At the ML-DFT (r2SCAN) level, ordered Na<sub>0.8</sub>Li<sub>0.2</sub>F in Immm, #71 (evaluated at temperature T = 300 K) shows a lattice thermal conductivity without isotope scattering of 3.5 W m⁻¹ K⁻¹. According to ML-DFT (r2SCAN), Y2Sc6Cd3Ag2Se16 in Fd-3m has an isotopically pure average lattice thermal conductivity at 300 K (r2SCAN, BTE) of 1.90 W m⁻¹ K⁻¹. According to ML-r²SCAN+rVV10, KAcTeSe in R3m, #160 (evaluated at temperature T = 300 K) has a lattice thermal conductivity without isotope scattering of 2.52 W m⁻¹ K⁻¹. According to ML-DFT (r2SCAN), Al<sub>2</sub>SnO<sub>5</sub> in Pnma, #62 has an isotopically pure average lattice thermal conductivity at 300 K (r2SCAN, BTE) of 8.3 W m⁻¹ K⁻¹. At the ML-DFT (r2SCAN) level, Sr<sub>3</sub>ZrTi<sub>2</sub>O<sub>9</sub> in C2/m, #12 shows an isotopically pure average lattice thermal conductivity at 300 K (r2SCAN, BTE) of 3.19 W m⁻¹ K⁻¹. At the ML-DFT (r2SCAN) level, BaSrMg<sub>3</sub>S<sub>5</sub> in Cmc2<sub>1</sub>, #36 (evaluated at temperature T = 300 K) shows a lattice thermal conductivity without isotope scattering of 2.13 W m⁻¹ K⁻¹. According to ML-DFT (r2SCAN), AgYS<sub>2</sub> in R-3m, #166 has an isotopically pure average lattice thermal conductivity at 300 K (r2SCAN, BTE) of 1.68 W m⁻¹ K⁻¹. According to ML-DFT (r2SCAN), AcTaSnO<sub>6</sub> in R3, #146 (evaluated at temperature T = 300 K) has a lattice thermal conductivity without isotope scattering of 5.5 W m⁻¹ K⁻¹. According to ML-DFT (r2SCAN), In<sub>9</sub>Ag<sub>5</sub>P<sub>10</sub>S<sub>6</sub> in P-1, #2 has an isotopically pure average lattice thermal conductivity at 300 K (r2SCAN, BTE) of 0.72 W m⁻¹ K⁻¹. At the ML-DFT (r2SCAN) level, SrMnO<sub>3</sub> (strontium manganite) in C2/c, #15 (evaluated at temperature T = 300 K) shows a lattice thermal conductivity without isotope scattering of 3.7 W m⁻¹ K⁻¹. According to ML-DFT (r2SCAN), Si8C7ONH in I4/mmm (at 300 K) has a lattice thermal conductivity without isotope scattering of 155 W m⁻¹ K⁻¹. At the ML-DFT (r2SCAN) level, MgHgS2 in Pmn21 (at 300 K) shows a lattice thermal conductivity without isotope scattering of 1.55 W m⁻¹ K⁻¹. At the ML-r²SCAN+rVV10 level, SbAsS3 in P21/m (at 300 K) shows a lattice thermal conductivity without isotope scattering of 1.76 W m⁻¹ K⁻¹. At the ML-DFT (r2SCAN) level, LaSrAsO in P4/nmm, #129 shows an isotopically pure average lattice thermal conductivity at 300 K (r2SCAN, BTE) of 4.5 W m⁻¹ K⁻¹. According to ML-DFT (r2SCAN), LiGaSi<sub>3</sub>Pt<sub>2</sub>O<sub>12</sub> in P-1, #2 (evaluated at temperature T = 300 K) has a lattice thermal conductivity without isotope scattering of 6.4 W m⁻¹ K⁻¹. At the ML-r²SCAN+rVV10 level, MgIn<sub>2</sub>S<sub>2</sub>Br<sub>2</sub> in R-3m, #166 (temperature: 300) shows an isotopically pure average lattice thermal conductivity at 300 K (r2SCAN, BTE) of 6.0 W m⁻¹ K⁻¹. According to ML-DFT (r2SCAN), Er<sub>2</sub>Lu<sub>4</sub>Te<sub>3</sub>O<sub>6</sub> in Pmmn, #59 (evaluated at temperature T = 300 K) has a lattice thermal conductivity without isotope scattering of 4.0 W m⁻¹ K⁻¹. According to ML-r²SCAN+U, Fe<sub>4</sub>O<sub>3</sub>(SbO<sub>4</sub>)<sub>2</sub> in Pc, #7 (evaluated at temperature T = 300 K) has a lattice thermal conductivity without isotope scattering of 4.5 W m⁻¹ K⁻¹. According to ML-r²SCAN+rVV10, AgCuMgSiTe<sub>3</sub>Se in Pc, #7 (evaluated at temperature T = 300 K) has a lattice thermal conductivity without isotope scattering of 1.38 W m⁻¹ K⁻¹. At the ML-DFT (r2SCAN) level, La<sub>2</sub>CuTiO<sub>6</sub> in P2<sub>1</sub>/c, #14 (evaluated at temperature T = 300 K) shows a lattice thermal conductivity without isotope scattering of 3.16 W m⁻¹ K⁻¹. At the ML-r²SCAN+rVV10 level, TlAl3As4 in Pmn21 (at 300 K) shows a lattice thermal conductivity without isotope scattering of 11.4 W m⁻¹ K⁻¹. According to ML-r²SCAN+rVV10, CuPS2 in Pm (at 300 K) has a lattice thermal conductivity without isotope scattering of 6.1 W m⁻¹ K⁻¹. At the ML-DFT (r2SCAN) level, SrMgO<sub>2</sub> in R32, #155 (evaluated at temperature T = 300 K) shows a lattice thermal conductivity without isotope scattering of 4.5 W m⁻¹ K⁻¹. At the ML-DFT (r2SCAN) level, Sr2LuReO6 in P21/c (at 300 K) shows a lattice thermal conductivity without isotope scattering of 3.3 W m⁻¹ K⁻¹.